Output of a DFT surrogate for real and hypothetical materials (not calculations)

compound	symmetry	functional	remark	highest optical phonon frequency at Γ [cm⁻¹]
RbAlB3Sb5	P-43m	ML-r²SCAN+rVV10	without LO-TO splitting	595